Estimates from a network trained on simulations for known or invented materials (not calculations):

| compound | functional | remark | V_th shift [V] |
|---|---|---|---|
| amorphous SiO2/HfO2 with an oxide layer of 50% Mo and 50% Ge | ML-r2SCAN meta-GGA | a learned potential made the glass; this method failed a lab check; the HfO2 is largely crystalline | -0.181 |
| amorphous SiO2/HfO2 with an oxide layer of 75% Ho and 25% Mg | ML-r2SCAN meta-GGA | a learned potential made the glass; this method failed a lab check; the HfO2 is largely crystalline | -0.348 |
| amorphous SiO2/HfO2 with an oxide layer of 75% Tb and 25% Ti | ML-r2SCAN meta-GGA | a learned potential made the glass; this method failed a lab check; the HfO2 is largely crystalline | -0.299 |
| amorphous SiO2/HfO2 with a mixed-oxide dipole layer (75% Pb, 25% Cs) | ML-r2SCAN meta-GGA | a learned potential made the glass; this method failed a lab check; the HfO2 is largely crystalline | -1.329 |